crystal  space group  theory  g(E_F) [per eV per atom]
tetragonal SnCo3Pd4Sr2  P-4m2  ML-r²SCAN  0.509